ML estimates for possibly hypothetical materials (not simulated directly)

With ML-HSE, we obtain for triclinic CoB₂O₄ in P1 an estimated bandgap of 4.6 eV.

With ML-r²SCAN, we obtain for monoclinic HfSn(PO₄)₂ in C2/m an average electron effective mass of 1.6 m0.

With ML-r²SCAN+rVV10, we obtain for TlGeIBr2 in Cm an average electron effective mass of 0.22 m0.

Calculations on orthorhombic PdO₇Bi₂Li₂ in Cccm with ML-r²SCAN yield a formation enthalpy of -1.2 eV/atom.

With ML-r²SCAN+rVV10, we obtain for a Cr(110)/tetragonal PbTiO₃(100) junction (remark: this method failed a lab check) an interfacial work of separation of 2.1 J/m².

With ML-r²SCAN+rVV10 with HSE06 band edges, we obtain for KMgH₃(110) deposited on SnO₂(110), coincidence cell 2 a valence band offset of KMgH₃ with respect to SnO₂ of 1.2 eV.

With ML-r²SCAN, we obtain for the monoclinic YSbO₄ (11-1) surface in P2/c an ionisation energy of 7.2 eV.

Calculations on rhombohedral Sr₂YCu₉ in R-3m with ML-r²SCAN yield a formation enthalpy of 0.0 eV/atom.

Calculations on hexagonal Ga₃SbPtRh₇ in P6₃/mmc with ML-r²SCAN, from the Fermi surface yield an average plasma frequency of 3.2 eV.

With ML-r²SCAN, we obtain for triclinic Cu₃(PO₄)₂ in P1 a hole mass of 8 m0.

With ML-r²SCAN, we obtain for V4SiSe4S4 in F-43m an estimated bandgap of 0.2 eV.

With ML-HSE, we obtain for Sb at the Ge position (Sb_{Ge}) in spinel Mg₂GeO₄ (remark: further charges may be stable) an E(0/1+) - E_VBM of 3.9 eV.

Calculations on P-3m1 HfS2(0001) on Pnma SrCaGe(001), fit 2 with ML-r²SCAN+rVV10 with HSE06 band edges yield a valence band offset of HfS₂ with respect to SrCaGe of -1.4 eV.

Calculations on Al₂O₃-B₂O₃-Y₂O₃-SrO glass (molar ratio 40.7:22.1:14.2:23) with ML-r²SCAN+rVV10 (remark: a learned potential made the glass) yield a Young's modulus of 89 GPa.

With ML-HSE, we obtain for S₅₇Sb₃₇Ga₆ glass (remark: a learned potential made the glass) an estimated electronic gap not counting tail states of 2.2 eV.

Calculations on BaSn0.5Ge0.5O3/SrZr0.75Hf0.25O3 on PrLuO3(001) with an ML model of a dielectric-dependent hybrid+SOC (remark: this method failed a lab check) yield a conduction band offset of SrZr₀.₇₅Hf₀.₂₅O₃ with respect to BaSn₀.₅Ge₀.₅O₃ of 3.8 eV.